Sc₃CoC₄/InGaP₂ (001) interface by ML-r²SCAN with HSE06 band edges (remark: this method failed a lab check) -> electron barrier 0.58 eV
HoAuS2 [Pnma], (210) surface, from the bulk band edges by ML-DFT-HSE06 (remark: 4f levels left out) -> ionization energy 6.26 eV